Compound	Space group	System	Method	E<sub>form</sub> [eV]
Al<sub>9</sub>Ni<sub>3</sub>La	R32	Va<sub>La</sub>[0], La-rich	ML-r²SCAN	4.0
Sr2Bi2Ti2OF2	I4/mmm	neutral O vacancy, O-rich	ML-r²SCAN	6.2
Gd<sub>4</sub>CaO<sub>7</sub>	C2/m	Va<sub>Gd</sub>[0], Gd-rich	ML-r²SCAN	12.0
Cs<sub>2</sub>TeO<sub>4</sub>	Pbcn	Va<sub>O</sub>[0], O-rich	ML-r2SCAN+rVV10	1.5
Mg<sub>7</sub>SbO<sub>12</sub>As	Imma	Va<sub>O</sub>[0], O-rich	ML-r2SCAN+U	3.4
Hf<sub>2</sub>Co<sub>7</sub>La<sub>3</sub>	R-3m	Va<sub>Hf</sub>[0], Hf-rich	ML-r²SCAN	2.1
Sn<sub>4</sub>Ni<sub>3</sub>CaO<sub>12</sub>	Im-3	Va<sub>O</sub>[0], O-rich	ML-r²SCAN	4.1
SnPtIn	Pnma	Va<sub>Sn</sub>[0], Sn-rich	ML-r²SCAN	1.4
Ni<sub>14</sub>FeHf<sub>2</sub>Y<sub>7</sub>B<sub>16</sub>	C2/c	Va<sub>Y</sub>[0], Y-rich	ML-r²SCAN	3.6
V<sub>2</sub>RhAg<sub>2</sub>Se<sub>6</sub>	C2/m	Va<sub>Rh</sub>[0], Rh-rich	ML-r2SCAN+rVV10	2.4
PdNi<sub>5</sub>Cu<sub>5</sub>Mg	P3m1	Va<sub>Mg</sub>[0], Mg-rich	ML-r²SCAN	2.1
AlMoGe	Cmcm	Va<sub>Mo</sub>[0], Mo-rich	ML-r²SCAN	1.8
VW4Si10	I4/mmm	neutral W vacancy, W-rich	ML-r²SCAN	3.0
ordered Ba<sub>0.75</sub>Sr<sub>0.25</sub>CuP<sub>2</sub>O<sub>7</sub>	P2<sub>1</sub>/c	Va<sub>O</sub>[0], O-rich	ML-r2SCAN+U	3.3
MnCu<sub>4</sub>S<sub>4</sub>	I-42m	Va<sub>S</sub>[0], S-rich	ML-r²SCAN	2.3
Sr<sub>2</sub>Sc<sub>2</sub>Cu<sub>3</sub>Sn<sub>3</sub>Ge<sub>4</sub>Pt	Pmmn	Va<sub>Cu</sub>[0], Cu-rich	ML-r²SCAN	0.7
Zr	Im-3m	Va<sub>Zr</sub>[0], Zr-rich	ML-r²SCAN	1.8
ZrHf<sub>3</sub>O	C2/m	Va<sub>O</sub>[0], O-rich	ML-r²SCAN	5.9
Zr<sub>2</sub>YO	P6<sub>3</sub>/mmc	Va<sub>O</sub>[0], O-rich	ML-GGA-PBEsol	6.2
Al<sub>4</sub>O<sub>11</sub>As<sub>2</sub>	P-1	Va<sub>O</sub>[0], O-rich	ML-r²SCAN	2.2
KNa<sub>5</sub>Ge<sub>2</sub>S<sub>7</sub>	C2/c	Va<sub>S</sub>[0], S-rich	ML-r²SCAN	1.7
La2Co2Cu	Immm	neutral Cu vacancy, Cu-rich	ML-r²SCAN	0.6
MoB	Cmcm	neutral Mo vacancy, Mo-rich	ML-r²SCAN	2.0
MgTm<sub>6</sub>S<sub>8</sub>	Fm-3m	Va<sub>S</sub>[0], S-rich	ML-r²SCAN	4.9
PbHgCu<sub>2</sub>S<sub>4</sub>	I-42m	Va<sub>Pb</sub>[0], Pb-rich	ML-r²SCAN	2.3
ordered Sr<sub>0.4</sub>Ca<sub>0.6</sub>MnGeO<sub>4</sub>	P-1	Va<sub>O</sub>[0], O-rich	ML-r2SCAN+U	3.6
NdCs<sub>3</sub>Sb<sub>2</sub>O<sub>6</sub>	P-3m1	Va<sub>Cs</sub>[0], Cs-rich	ML-r²SCAN	4.1
Mn2CoIn	Imm2	neutral In vacancy, In-rich	ML-r²SCAN	1.5
In<sub>3</sub>NiO<sub>6</sub>	Pcca	Va<sub>O</sub>[0], O-rich	ML-r2SCAN+U	1.9
La10Mn6Zn2Fe9Ni3	Pc	neutral Fe vacancy, Fe-rich	ML-GGA-PBEsol	0.8
ordered Zn<sub>0.125</sub>Cd<sub>0.875</sub>Te	F-43m	Va<sub>Zn</sub>[0], Zn-rich	ML-r2SCAN+rVV10	2.6
Pt<sub>2</sub>TaSe<sub>4</sub>	Imma	Va<sub>Pt</sub>[0], Pt-rich	ML-r²SCAN	0.4